| Compound | Space group | Method | Remark | Result |
|---|---|---|---|---|
| junction between β-Al0.25Ga1.75O3 and β-In0.5Ga1.5O3 (substrate: β-Ga2O3(−201)) | - | an ML model of a dielectric-dependent hybrid+SOC | this method failed a lab check | barrier height for holes going from the first layer to the second layer -0.3 eV |
| cubic Be3CdTe4 (100) surface | P-43m | ML-RPBE | - | DFT-RPBE CO adsorption energy -0.5 eV |